Estimates for ideal, clean interfaces

ML-estimated r²SCAN+rVV10 gives Na2HgO2 (110)/CdTe (110) a work of separation of 0.3 J/m².

ML-estimated r²SCAN+rVV10 predicts that BeTe (110)/CaF2 (110) has a work of separation of 1 J/m².